Task: estimate the ML-r²SCAN+rVV10 result for the ruthenium aluminide (110)/zirconium trisulfide monolayer contact.
Answer: unrelaxed work of adhesion 3.35 J m-2

Task: estimate the ML-r²SCAN+rVV10 result for the copper(100)/tin selenide monolayer contact.
Answer: unrelaxed work of adhesion 1.19 J m-2

Task: estimate the ML-r²SCAN+rVV10 result for the CuZn(110)/platinum disulfide monolayer contact.
Answer: unrelaxed work of adhesion 0.99 J m-2

Task: estimate the ML-r²SCAN+rVV10 result for the zirconium nitride (100)/zirconium disulfide monolayer contact.
Answer: unrelaxed work of adhesion 1.95 J m-2

Task: estimate the ML-r²SCAN+rVV10 result for the nickel monoaluminide (110)/arsenene monolayer contact.
Answer: unrelaxed work of adhesion 1.11 J m-2

Task: estimate the ML-r²SCAN+rVV10 result for the HfSiS/zirconium nitride chloride monolayer contact.
Answer: unrelaxed work of adhesion 0.24 J m-2

Task: estimate the ML-r²SCAN+rVV10 result for monolayer SnO on PtTe.
Answer: unrelaxed work of adhesion 0.28 J m-2

Q: What does ML-r²SCAN+rVV10 give for monolayer SnSe2 on AuIn2(111)?
A: The unrelaxed work of adhesion is 0.83 J m-2.

Q: What does ML-r²SCAN+rVV10 give for monolayer BiOBr on PdBi2?
A: The unrelaxed work of adhesion is 0.28 J m-2.

Q: What does ML-r²SCAN+rVV10 give for monolayer MoSe2 on W(110)?
A: The unrelaxed work of adhesion is 1.52 J m-2.

Task: estimate the ML-r²SCAN+rVV10 result for the ruthenium dioxide (110)/bismuth telluride monolayer contact.
Answer: unrelaxed work of adhesion 0.57 J m-2

Task: estimate the ML-r²SCAN+rVV10 result for the tantalum(110)/tin selenide monolayer contact.
Answer: unrelaxed work of adhesion 4.30 J m-2

Q: What does ML-r²SCAN+rVV10 give for monolayer PtTe2 on ZrSiSe?
A: The unrelaxed work of adhesion is 0.32 J m-2.

Q: What does ML-r²SCAN+rVV10 give for the indium(001)/α-In2Se3 monolayer (tetrahedral indium down) contact?
A: The unrelaxed work of adhesion is 0.29 J m-2.

Task: estimate the ML-r²SCAN+rVV10 result for the scandium(0001)/h-BN monolayer contact.
Answer: unrelaxed work of adhesion 1.52 J m-2

Task: estimate the ML-r²SCAN+rVV10 result for the osmium(0001)/platinum ditelluride monolayer contact.
Answer: unrelaxed work of adhesion 1.83 J m-2